Machine-learning estimates, not calculations

ML-estimated HSE06 predicts that the -2 state of S_Te + V_Te complex in CdTe (zinc-blende) has a hopping barrier for long-range diffusion of 1.92 eV. estimated HSE06 gives an interstitial O atom as a nearest neighbour of one Li atom in an interstitial position in α-quartz SiO2 (remark: shallow levels aren't counted) a transition level above valence band (0/-1) of 3.18 eV. ML-estimated HSE06 predicts that Mo at a Ga site next to a F_i interstitial in β-Ga2O3 has a binding energy of the pair in charge state +2 of 1.18 eV. ML-estimated HSE06 gives a nearest-neighbor pair of interstitial Fe and B replacing a Ga atom in wurtzite GaN (space group P63mc) a pair binding energy (B_Ga(0) + Fe_i(+3) → B_Ga–Fe_i(+3)) of 1.28 eV. surrogate HSE06 predicts that interstitial Li next to interstitial vanadium (V, which isn't a vacancy) in wurtzite ZnO (space group P63mc) (remark: shallow levels aren't counted) has a transition level (3+/4+) above E_v of 0.82 eV. ML-predicted HSE06 predicts that Ge substituting for In next to a H_i interstitial in InGaZnO4 (space group P2/m) (an ordered alloy) has a binding energy of the neutral pair of -0.18 eV. estimated r2SCAN gives gold migration by the interstitial mechanism in Y2O3 (space group Ia-3) (bixbyite, charge +3) a migration barrier of 1.64 eV. ML-predicted HSE06 predicts that Zn on B's site next to interstitial K in cubic BN (remark: shallow levels aren't counted) has a charge transition level (+1/0) below the conduction band minimum of 5.43 eV. ML-predicted HSE06 predicts that a K_Si substitution next to a Mg atom occupying a Si site in β-Si3N4 (remark: shallow levels aren't counted) has a +1/0 level, VBM-referenced of 1.03 eV. estimated HSE06 gives Cu on Hf's site next to interstitial C in monoclinic HfO2 (remark: shallow levels aren't counted) a E(+1/-1) − E_VBM of 3.55 eV. ML-HSE06 gives the +1 state of Co on interstitial sites in Sc2O3 (space group Ia-3) (bixbyite) a migration barrier of 1.36 eV. ML-HSE06 gives Sb on Ge's site next to vanadium (V, which isn't a vacancy) on Ge's site in diamond-cubic Ge (space group Fd-3m) (remark: shallow levels aren't counted) a charge-state transition level (2+/0) referenced to the VBM of 0.03 eV. surrogate HSE06 gives a nearest-neighbor pair of a F_i interstitial and antimony on the tin site in rutile SnO2 (remark: shallow levels aren't counted) a position of the +1/0 level above the VBM of 0.52 eV. ML-estimated HSE06 gives a complex of C in place of one Si atom and a Ni atom at an interstitial site in SiGe, ordered as zinc blende (the real alloy is random) a binding energy evaluated at mid-gap of 0.2 eV. estimated HSE06 predicts that Pt_i(+2) in AlN (wurtzite) has a migration energy of 1.68 eV. ML-estimated HSE06 gives C on O's site next to Cd on In's site in bixbyite In2O3 (space group Ia-3) a binding energy (positive if they attract) (Fermi level at the host's own trapped hole's level) of 2.4 eV. ML-HSE06 predicts that Sc substituting for Zr in the first coordination shell of the Al_Si substitutional defect in zircon (ZrSiO4) (remark: shallow levels aren't counted) has a transition level for 0/-1 relative to the VBM of 0.77 eV. estimated HSE06 gives Al_int [+3] in zinc-blende ZnTe a hopping barrier for long-range diffusion of 1.17 eV. ML-r2SCAN gives interstitial manganese diffusion in LiTaO3 (space group R3c) (rhombohedral, charge +2) an energy barrier for diffusion (excluding formation) of 1.48 eV. estimated r2SCAN predicts that interstitial Se atoms, q = +6 in ZrO2 (space group P21/c) (monoclinic) has a diffusion barrier of 2.61 eV. ML-HSE06 predicts that a nearest-neighbor pair of a Mn interstitial and interstitial C in cubic GaP has an energy lowering upon pairing, C_i(-1) + Mn_i(0) → C_i–Mn_i(-1) of 1.88 eV. ML-predicted HSE06 predicts that the first-neighbour pair formed by an interstitial Li atom and one Cl atom in an interstitial position in diamond cubic Si (space group Fd-3m) (remark: shallow levels aren't counted) has a +1/0 level, VBM-referenced of 0.82 eV. surrogate HSE06 gives C occupying one O site as a nearest neighbour of the N_O substitutional defect in rutile GeO2 (space group P42/mnm) a binding energy (Fermi level at the valence band's top) of 0.4 eV. ML-estimated HSE06 predicts that the Pt_C-Be_i pair in 4H-SiC has a binding energy (Fermi level at the valence band's top) of -1.09 eV. estimated HSE06 predicts that the C_As-Ni_i pair in zinc-blende AlAs has a binding energy (positive if they attract) (Fermi level at mid-gap) of 0.24 eV. ML-HSE06 gives the W vacancy and a single Ti atom replacing W on neighbouring sites in 2H-WSe2 (space group P63/mmc) a binding energy when E_F lies at the valence band's top of 0.89 eV. surrogate HSE06 gives Be occupying one Ga site with the Mn_i defect as its nearest neighbour in zinc-blende GaAs (space group F-43m) a neutral binding energy of 1.43 eV. ML-estimated HSE06 predicts that B on the Al site next to a Fe atom occupying an Al site in alpha-Al2O3 (space group R-3c) has a binding energy (positive if they attract) (between neutral defects) of 0.32 eV. ML-estimated HSE06 predicts that Nb on Si's site next to interstitial Cl in sinoite (Si2N2O) (remark: shallow levels aren't counted) has a ε(-1/-2) referenced to the valence band edge of 5.07 eV. ML-HSE06 predicts that Mo on the La sublattice and a vacant O site on neighbouring sites in hexagonal La2O3 has a binding energy of the neutral pair of 0.68 eV. surrogate HSE06 predicts that a Ti vacancy next to interstitial Li in anatase TiO2 has a binding energy for all-neutral constituents of 2.5 eV. surrogate HSE06 gives a complex of substitutional W on the In site and the Se-on-As substitution at nearest-neighbour separation in CuAu-type InGaAs2 (an ordered alloy) a binding energy (positive if they attract) (Se_As(+1) + W_In(+1) → Se_As–W_In(+2)) of -0.13 eV.